Within ML-r²SCAN+rVV10, Na2SrThS4 in P2/m (temperature: 300) is found to have a κL (avg., isotopically pure, 300 K, r2SCAN-BTE) of 2.50 W/(m·K).
Within ML-r2SCAN, Au2Ga2SiO4 in Pm is found to have a ΔHf of -1.71 eV/atom.
Within ML-r²SCAN with HSE06 band edges, Si on Ge's site in AgGeHgGaSe4 in I-4 (in the growth that favours it most) (remark: further charges may be stable) is found to have an E_form (EF at midgap) of 0.21 eV.
Within ML-r²SCAN+rVV10, amorphous Co40Si33H27 at 1.889 g/cm³ (remark: a learned potential made the glass) is found to have a Young's modulus of 123 GPa.
FeNiAl in P4/nmm was studied in ML-r²SCAN, quasi-harmonic to first order, where its average linear CTE at 300 K (r2SCAN) equals 11.7 10⁻⁶/K.
Within ML-r²SCAN with hybrid band edges, amorphous Ti0.9Mg0.1O1.9 on GaN (remark: a learned potential made the glass; this method failed a lab check) is found to have a conduction-edge offset (Ti0.9Mg0.1O1.9 relative to GaN) of 0.66 eV.
non-crystalline 35.2HfO2–13.6Al2O3–26.1ZrO2–25SrO (mol%) was studied in ML-r²SCAN+rVV10 (remark: a learned potential made the glass), where its formation energy per atom (E_form) equals -3.53 eV/atom.
The (100) surface plane of Ir5In3 in Cmmm was studied in ML-RPBE, where its DFT (RPBE) adsorption energy for H* equals -0.40 eV.
Within ML-r2SCAN, SrPtO3 in Pbca is found to have a clamped-ion permittivity ε∞ computed with the r2SCAN functional of 5.72.
Within ML-r2SCAN, TaMoB3 in Cmcm is found to have a B0 of 319 GPa.
R-3m Sb(0001) on I41/a BaAu2O4(100) was studied in ML-r²SCAN+rVV10 (remark: this method failed a lab check), where its interface separation energy equals 1.82 J/m2.
Ba4Hg2GeAs2S11 in Pmn21 was studied in ML-r²SCAN+rVV10, where its G-modulus equals 16.1 GPa.